Machine-learning estimates, not calculations

We ran ML-HSE06 hybrid DFT on Ge on Si's site next to interstitial K in 4H-SiC [P63mc] and found that its binding energy (positive if they attract) (Ge_Si(0) + K_i(+1) → Ge_Si–K_i(+1)) is 0.07 eV.
We ran ML-HSE06 hybrid DFT on O on As's site next to O on As's site in zinc-blende GaAs [F-43m] and found that its binding energy (positive if they attract) (Fermi level at the conduction band's bottom) is 0.4 eV.
When a Sr_Al-Si_Al pair in rhombohedral lanthanum aluminium oxide is calculated with ML-predicted HSE06 hybrid DFT, the binding energy (positive if they attract) (Si_Al(+1) + Sr_Al(+1) → Si_Al–Sr_Al(+2)) is 0.24 eV.
We ran ML-estimated HSE06 hybrid DFT on a vanadium interstitial adjacent to a tellurium atom occupying an oxygen lattice site in quartz (silicon(IV) oxide) [P3_221, no. 154] and found that its binding energy (positive if they attract) (between neutral defects) is 1.03 eV.